* amorphous Al9As29Ga23Se39: ML-r2SCAN+rVV10 (remark: a learned potential made the glass) mass per unit volume 4.6 g/cc
* amorphous Ge43Sb27Se30: ML-r2SCAN+rVV10 (remark: a learned potential made the glass) mass per unit volume 5.3 g/cc
* amorphous Al18B30Ni30P22: ML-r²SCAN (remark: a learned potential made the glass) mass per unit volume 4.8 g/cc
* amorphous Si0.91Al0.09OxNy (N/(N+O) = 0.72): ML-r2SCAN+rVV10 (remark: a learned potential made the glass) mass per unit volume 2.9 g/cc
* amorphous As6Si26Te68: ML-r2SCAN+rVV10 (remark: a learned potential made the glass) mass per unit volume 4.6 g/cc
* amorphous Zn0.58In0.42O1.21: ML-r2SCAN+rVV10 (remark: a learned potential made the glass) mass per unit volume 6.2 g/cc
* amorphous Sb34Si24Se28S14: ML-r2SCAN+rVV10 (remark: a learned potential made the glass) mass per unit volume 4.1 g/cc
* Co80Hf12Zr8 glass: ML-r²SCAN (remark: a learned potential made the glass) mass per unit volume 9.8 g/cc
* Ga30In4La66 glass: ML-r2SCAN+rVV10 (remark: a learned potential made the glass) mass per unit volume 6.2 g/cc
* amorphous In2O3-K2O-ZnO (30.5 mol% ZnO and 27.1 mol% K2O, balance In2O3): ML-r2SCAN+rVV10 (remark: a learned potential made the glass) mass per unit volume 5.4 g/cc
* amorphous B2O3-HfO2-SiO2 (36.1 mol% B2O3 and 12.2 mol% SiO2, balance HfO2): ML-r2SCAN+rVV10 (remark: a learned potential made the glass) mass per unit volume 5.1 g/cc
* amorphous Ca7Sb42Se51: ML-r2SCAN+rVV10 (remark: a learned potential made the glass) mass per unit volume 5.2 g/cc
* B27Co8Y65 glass: ML-r²SCAN (remark: a learned potential made the glass) mass per unit volume 4.5 g/cc
* amorphous Se20Si6Te74: ML-r2SCAN+rVV10 (remark: a learned potential made the glass) mass per unit volume 5.3 g/cc
* amorphous B42Co58: ML-r²SCAN (remark: a learned potential made the glass) mass per unit volume 7.6 g/cc
* amorphous Te0.58Ti0.42O2: ML-r2SCAN+rVV10 (remark: a learned potential made the glass) mass per unit volume 4.9 g/cc
* amorphous SiO2-Ga2O3-SnO2 (23.5 mol% SnO2 and 11.7 mol% Ga2O3, balance SiO2): ML-r2SCAN+rVV10 (remark: a learned potential made the glass) mass per unit volume 3.5 g/cc
* amorphous Ta72C28 oxide: ML-r2SCAN+rVV10 (remark: a learned potential made the glass) mass per unit volume 6.4 g/cc
* amorphous Hf0.66Si0.34OxNy (N/(N+O) = 0.22): ML-r2SCAN+rVV10 (remark: a learned potential made the glass) mass per unit volume 7.4 g/cc
* amorphous As24In53Sb23: ML-r2SCAN+rVV10 (remark: a learned potential made the glass) mass per unit volume 6.5 g/cc
* amorphous As48Se26Te26: ML-r2SCAN+rVV10 (remark: a learned potential made the glass) mass per unit volume 4.9 g/cc
* amorphous Ge30Se28Si8Te34: ML-r2SCAN+rVV10 (remark: a learned potential made the glass) mass per unit volume 4.7 g/cc
* amorphous Ge61Se12Te27: ML-r2SCAN+rVV10 (remark: a learned potential made the glass) mass per unit volume 5.3 g/cc
* amorphous Si0.9Ba0.1OxNy (N/(N+O) = 0.67): ML-r2SCAN+rVV10 (remark: a learned potential made the glass) mass per unit volume 3.2 g/cc
* amorphous ZrO2-Ta2O5-TiO2 (17 mol% Ta2O5 and 10.5 mol% TiO2, balance ZrO2): ML-r2SCAN+rVV10 (remark: a learned potential made the glass) mass per unit volume 6.2 g/cc
* amorphous In0.78Sn0.15Ga0.07O1.575: ML-r2SCAN+rVV10 (remark: a learned potential made the glass) mass per unit volume 6.8 g/cc
* amorphous 70Al₂O₃–23Y₂O₃–7La₂O₃ (mol%): ML-r2SCAN+rVV10 (remark: a learned potential made the glass) mass per unit volume 4.0 g/cc
* amorphous Ag8Sb21Se49Te22: ML-r2SCAN+rVV10 (remark: a learned potential made the glass) mass per unit volume 5.6 g/cc
* amorphous Si53La47 oxide: ML-r2SCAN+rVV10 (remark: a learned potential made the glass) mass per unit volume 4.5 g/cc
* Cu14Ta54Ti32 glass: ML-r²SCAN (remark: a learned potential made the glass) mass per unit volume 11.9 g/cc
* amorphous Hf0.52La0.31Sc0.17OxNy (N/(N+O) = 0.07): ML-r2SCAN+rVV10 (remark: a learned potential made the glass) mass per unit volume 7.6 g/cc
* amorphous Ta73Bi18Hf9 oxide: ML-r2SCAN+rVV10 (remark: a learned potential made the glass) mass per unit volume 8.0 g/cc